GaSiSe (R3m), Se migration by the vacancy mechanism, charge: -2, path: the easiest
functional: ML-HSE06 on a learned potential's paths
migration barrier: 1.4 eV

pyrite-type copper diselenide, vacancy-mediated copper self-diffusion, path: the easiest
functional: ML-r2SCAN on a learned potential's paths
migration barrier: 1.0 eV